Within ML-r2SCAN+rVV10, ML Sb2Te3/Sb(01-12) is found to have an unrelaxed work of separation W_sep of 0.37 J m⁻². Within ML-r2SCAN+rVV10, ML Bi2Se3/Sb(01-12) is found to have an unrelaxed work of separation W_sep of 0.34 J m⁻². monolayer phosphorene on Cu(110) was studied in ML-r2SCAN+rVV10, where its unrelaxed work of separation W_sep equals 1.67 J m⁻². Within ML-r2SCAN+rVV10, monolayer WSe2 on HfTe2 is found to have an unrelaxed work of separation W_sep of 0.26 J m⁻².